Crystal; Space group; Theory; Result
Am3Al6CoBiS13; P2_1, #4; ML-DFT-r2SCAN; integrated intensity of the strongest infrared absorption band 1053 km/mol
zinc indium calcium sulfide (Zn3InCaS2); R-3m, #166; ML-DFT-r2SCAN; formation energy per atom including spin-orbit coupling -0.9 eV/atom